Output of a DFT surrogate for materials that may not exist

Formula & Symmetry & System & Functional & Remark & Result \\
\hline
glassy Al₃₇Ni₂₈P₂₇Zr₈ & - & - & ML-DFT (r2SCAN) & a learned potential made the glass; the modulus is about 15% above a fully relaxed glass's & tensile modulus 131 GPa \\
cubic zinc aluminum selenide (ZnAl₂Se₄) & Fd3̄m, No. 227 & (110) facet, from the bulk band edges & ML-hybrid DFT (HSE06) & - & ionisation energy 6.90 eV \\
35.1In₂O₃–43.2MgO–21.6SnO₂ glass (mol%) & - & - & ML-r²SCAN+rVV10 & a learned potential made the glass & density (d) 5.93 g/cm3 \\
Mo (110)/calcite-structured CaCO₃ (101̄4) & - & - & ML-r²SCAN+rVV10 & this method failed a lab check & ideal work of separation 0.86 J/m2 \\